A fitted model's guesses (not first-principles results):

PbBiZr16C8Te6 (No. 38) by ML-r2SCAN -> bulk elastic modulus 130 GPa
Ga3InSb17 (No. 156) by ML-r2SCAN+rVV10 -> bulk elastic modulus 40.2 GPa
Ti5Li7O18 (No. 147) by ML-r2SCAN+U -> bulk elastic modulus 90 GPa
Pd14Fe2O7 (No. 215) by ML-r2SCAN -> bulk elastic modulus 173 GPa